Q: What does ML-DFT (r2SCAN) give for orthorhombic Sr2Ca2Si9Rh2N2 (Cmmm, no. 65)?
A: The estimated electronic band gap is 0.0 eV.

Q: What does ML-DFT (r2SCAN) give for amorphous Sb67Ga29Ti4 oxide (remark: a learned potential made the glass)?
A: The formation energy is -2.0 eV/atom.

Task: estimate the ML-r²SCAN+rVV10 result for amorphous Ta64Ir36 oxide (remark: a learned potential made the glass).
Answer: formation energy -2.5 eV/atom

Q: What does ML-r²SCAN+rVV10 give for monoclinic Ag2BiSbTe4 (P2/m, no. 10)?
A: The estimated electronic band gap is 0.0 eV.

Task: estimate the ML-DFT (r2SCAN) result for amorphous Co52B30Ta18 (remark: a learned potential made the glass; the modulus is about 15% above a fully relaxed glass's).
Answer: Young's modulus of elasticity 222 GPa

Task: estimate the ML-DFT (r2SCAN) result for AuBe2 (I4/mmm).
Answer: shear modulus G 58 GPa

Q: What does ML-HSE06 + SOC give for InxGa1−xAs (x = 0.875)/Ge1−xSnx (x = 0.09375), (001) orientation, at the in-plane lattice constant of Si0.15625Ge0.84375 (remark: this method failed a lab check)?
A: The conduction band lineup (Ge0.90625Sn0.09375 measured from In0.875Ga0.125As) is 0.4 eV.

Q: What does ML-HSE06 + SOC give for AlAs/In0.3125Ga0.6875As0.25Sb0.75, (001) orientation, at the in-plane lattice constant of InAs (remark: this method failed a lab check)?
A: The conduction band lineup (In0.3125Ga0.6875As0.25Sb0.75 measured from AlAs) is -0.2 eV.

Task: estimate the ML-r²SCAN+rVV10 result for monoclinic InAlSnO4 (Pc, no. 7).
Answer: shear modulus G 37 GPa

Q: What does an ML model of a dielectric-dependent hybrid + SOC give for PbSnO3/NaSbO3, (001) orientation, at the in-plane lattice constant of PrScO3 (remark: this method failed a lab check)?
A: The conduction band lineup (NaSbO3 measured from PbSnO3) is -1.4 eV.

Q: What does ML-DFT (r2SCAN) give for cubic MgCr2 (Fd-3m, no. 227)?
A: The intrinsic resistivity at 300 K is 39 μΩ cm.

Q: What does ML-DFT (r2SCAN) give for PtAl2 on BeTe(110)?
A: The specific interface energy γi is 1.0 J m-2.

Task: estimate the ML-GW (G0W0 from r²SCAN) result for Y2ZnSe4 (Fd-3m).
Answer: estimated electronic band gap 1.5 eV

Q: What does ML-DFT (r2SCAN) give for orthorhombic MgAuO2 (Cmmm, no. 65)?
A: The shear modulus G is 58 GPa.

Task: estimate the ML-r²SCAN+rVV10 result for rhombohedral Y2SnSb6Te12S (R-3m, no. 166) (remark: without LO-TO splitting).
Answer: highest optical phonon frequency at Γ 218 1/cm

Task: estimate the ML-DFT (r2SCAN) result for triclinic CaLa4ZnPd2O12 (P1, no. 1).
Answer: shear modulus G 55 GPa